## amorphous BSiAlOxNy (B:Si:Al = 49:44:7, O:N = 61:39)
ML-r2SCAN+rVV10 results
remark: a learned potential made the glass
mass density ρm: 2.26 g/cc

## amorphous Al0.48Nb0.42Hf0.1O1.97
ML-r2SCAN+rVV10 results
remark: a learned potential made the glass
mass density ρm: 4.58 g/cc